# Values estimated by a neural network for real and hypothetical materials

ML-DFT-HSE06 predicts that Al2CaO4 [Fd-3m] has an estimated energy band gap of 6.00 eV.
ML-DFT-HSE06 predicts that Al2Br8CsIn [R-3] has an estimated energy band gap of 4.50 eV.
ML-G0W0 with spin-orbit coupling gives Cs2N2O5 [Ima2] an estimated energy band gap of 6.33 eV.
ML-DFT-HSE06 gives CaFSe2Y [P4/nmm] an estimated energy band gap of 0.74 eV.
ML-DFT-HSE06 predicts that Li3MgScZrN4 [Cm] has an estimated energy band gap of 2.71 eV.
ML-DFT-HSE06 predicts that KO6RbTa2 [R3m] has an estimated energy band gap of 3.73 eV.
ML-DFT-HSE06 gives SrCaCl4 [I41/a] an estimated energy band gap of 6.84 eV.
ML-HSE06+D3 gives K2WS4 [I-42m] an estimated energy band gap of 2.57 eV.
ML-DFT-HSE06 gives AgNP2Zr2 [C2/m] an estimated energy band gap of 0.03 eV.
ML-DD-r2SCANH gives C8H6N4OS [P-1] an estimated energy band gap of 4.47 eV.
ML-DFT-HSE06 predicts that AlBO7SiSr2 [P2_1] has an estimated energy band gap of 6.38 eV.
ML-DFT-HSE06 predicts that RbKAgSb [C2] has an estimated energy band gap of 1.67 eV.
ML-DFT-HSE06 gives Mg3NSb [P-1] an estimated energy band gap of 1.35 eV.
ML-DFT-HSE06 predicts that Fr4Cu3Te2P3S6 [P1] has an estimated energy band gap of 2.58 eV.
ML-DFT-HSE06 gives F6H13O5P2SbSi11 [P2_1/c] an estimated energy band gap of 3.91 eV.
ML-DFT-HSE06 gives C5H9CdClN2Se3 [P-1] an estimated energy band gap of 3.74 eV.